Estimated by a model fitted to DFT

{"formula": "SiGe, ordered as zinc blende (the real alloy is random)", "case": "Al on the Si sublattice immediately neighbouring the F_i defect", "xc": "surrogate HSE06", "binding energy (positive if they attract) (Al_Si(-1) + F_i(-1) → Al_Si–F_i(-2)) [eV]": -0.21}
{"formula": "alpha-quartz SiO2", "sg": "P3221", "case": "Al_Si substitutional defect with Te at a site normally held by O as its nearest neighbour", "xc": "estimated HSE06", "binding energy with the Fermi level at the valence band's top [eV]": 4.33}